Surrogate-model predictions

Task: estimate the estimated HSE06 result for the Be_i defect next to the C-on-Al substitution in α-Al2O3.
Answer: binding energy of the complex formed via C_Al(-3) + Be_i(0) → C_Al–Be_i(-3) 4.11 eV